Machine-learning estimates for materials that may not exist (not calculations).

LaxBi1−xScO3 (x = 0.5)/KTaxNb1−xO3 (x = 0.25) heterojunction, pseudomorphic on KNbO3(001)
functional: an ML model of a dielectric-dependent hybrid + SOC
remark: this method failed a lab check
band offset VBM(first layer) − VBM(second layer): 0.84 eV

PbZrxTi1−xO3 (x = 0.75)/PbSnO3 heterojunction, pseudomorphic on LaScO3(001)
functional: an ML model of a dielectric-dependent hybrid + SOC
remark: this method failed a lab check
band offset VBM(first layer) − VBM(second layer): 0.35 eV

NaSbO3/SrZr0.75Sn0.25O3 on SrTiO3(001)
functional: an ML model of a dielectric-dependent hybrid + SOC
remark: this method failed a lab check
band offset VBM(first layer) − VBM(second layer): -0.36 eV

SrHfxSn1−xO3 (x = 0.5)/KTaO3 heterojunction, pseudomorphic on SrTiO3(001)
functional: an ML model of a dielectric-dependent hybrid + SOC
remark: this method failed a lab check
band offset VBM(first layer) − VBM(second layer): -0.32 eV

NaNbxSb1−xO3 (x = 0.75)/BaTiO3 heterojunction, pseudomorphic on LSAT(001)
functional: an ML model of a dielectric-dependent hybrid + SOC
remark: this method failed a lab check
band offset VBM(first layer) − VBM(second layer): -0.74 eV

PbTiO3/Ba0.5Ca0.5Sn0.25Ge0.75O3 heterojunction, pseudomorphic on CaTiO3(001)
functional: an ML model of a dielectric-dependent hybrid + SOC
remark: this method failed a lab check
band offset VBM(first layer) − VBM(second layer): 1.69 eV

β-Al0.25In0.25Ga1.5O3/β-(AlxGa1−x)2O3 (x = 0.25) heterojunction, pseudomorphic on β-Al0.25In0.25Ga1.5O3(001)
functional: an ML model of a dielectric-dependent hybrid + SOC
remark: this method failed a lab check
band offset VBM(first layer) − VBM(second layer): -0.04 eV

KTaO3/LaxY1−xScO3 (x = 0.5) heterojunction, pseudomorphic on K0.5Ag0.5Ta0.5Nb0.5O3(001)
functional: an ML model of a dielectric-dependent hybrid + SOC
remark: this method failed a lab check
band offset VBM(first layer) − VBM(second layer): -0.10 eV